formula & space group & system & theory & remark & result \\
\hline
a-LaBaO$_{x}$ (La:Ba = 60:40) & - & - & ML-DFT (r2SCAN) & a learned potential made the glass & zero-frequency dielectric constant 21.2 \\
AlCuFe$_{4}$S$_{8}$ & F-43m & (110) surface plane & ML-DFT (r2SCAN) & - & E$_{surf}$ 0.59 J m-2 \\
Ni$_{2}$P$_{2}$Th & P-3m1 & - & ML-GW (G0W0 from HSE06) & - & predicted energy band gap 0.13 eV \\
Rb$_{2}$HgO$_{2}$(001) [I4/mmm]/MgF$_{2}$(100) [P4$_{2}$/mnm] heterointerface & - & - & ML-r2SCAN+rVV10 with HSE06 band edges & - & hole barrier from Rb$_{2}$HgO$_{2}$ into MgF$_{2}$ 6.79 eV \\